# Surrogate-model predictions for known or invented materials

| Compound | Space group | Theory | Result |
|---|---|---|---|
| trigonal Be2MgN2 | P-3m1, No. 164 | ML-r2SCAN, quasi-harmonic to first order | mean linear thermal expansion at 300 K by r2SCAN 8.4 10⁻⁶/K |
| monoclinic CoZn3HfSe6 | Cm, No. 8 | ML-r2SCAN+rVV10 | mean linear thermal expansion at 300 K 7.3 ppm/K |